* SrHfF6 [R-3], at 300 K: ML-r2SCAN+U monoisotopic lattice thermal conductivity 0.96 W/(m·K)
* ScNaBr2 [#62], 300 K: ML-DFT-r2SCAN monoisotopic lattice thermal conductivity 1.00 W/(m·K)
* Zn2SeO3F2 [#62], 300 K: ML-r2SCAN+U monoisotopic lattice thermal conductivity 3.20 W/(m·K)
* Na4Rb6Se5S20 [#1], temperature: 300: ML-DFT-r2SCAN mean κ_lat at 300 K with no phonon–isotope scattering (r2SCAN phonon BTE) 0.33 W/(m·K)
* SnCu3P7 [#11], 300 K: ML-r2SCAN+rVV10 monoisotopic lattice thermal conductivity 3.8 W/(m·K)
* Sr3B10H19C5IO7 [#2], temperature: 300: ML-DFT-r2SCAN mean κ_lat at 300 K with no phonon–isotope scattering (r2SCAN phonon BTE) 1.12 W/(m·K)
* Sr2PtIrO6 [C2/m], at 300 K: ML-DFT-r2SCAN monoisotopic lattice thermal conductivity 10.8 W/(m·K)
* BaSrSi2Ag4Te8 [I-4], temperature: 300: ML-r2SCAN+rVV10 mean κ_lat at 300 K with no phonon–isotope scattering (r2SCAN phonon BTE) 0.247 W/(m·K)
* ZrMgY2Se6 [#14], 300 K: ML-DFT-r2SCAN monoisotopic lattice thermal conductivity 1.37 W/(m·K)
* ordered Sn0.5Ge0.5S [#160]: ML-r2SCAN+rVV10 mean κ_lat at 300 K with no phonon–isotope scattering (r2SCAN phonon BTE) 2.01 W/(m·K)
* SnSb2Te4 [#166]: ML-r2SCAN+rVV10 mean κ_lat at 300 K with no phonon–isotope scattering (r2SCAN phonon BTE) 1.26 W/(m·K)
* Tl6NbTa3Rb2Cs4O16 [#146], 300 K: ML-DFT-r2SCAN monoisotopic lattice thermal conductivity 0.45 W/(m·K)
* CoFeLi8Te2S4 [#2]: ML-r2SCAN+D4 mean κ_lat at 300 K with no phonon–isotope scattering (r2SCAN phonon BTE) 2.12 W/(m·K)
* NaSbOF4 [#15], 300 K: ML-r2SCAN+rVV10 monoisotopic lattice thermal conductivity 1.47 W/(m·K)
* Y4Sr3O9 [#146], 300 K: ML-DFT-r2SCAN monoisotopic lattice thermal conductivity 3.3 W/(m·K)
* Al2Ge2S7 [#31], temperature: 300: ML-DFT-r2SCAN mean κ_lat at 300 K with no phonon–isotope scattering (r2SCAN phonon BTE) 4.4 W/(m·K)